Surrogate-model predictions

ML-HSE06 run on wurtzite GaN (P63mc), Mo at a site normally held by Ga next to O occupying one N site (remark: shallow levels aren't counted) finished: +2/+1 transition level relative to the CBM (downward) = 1.48 eV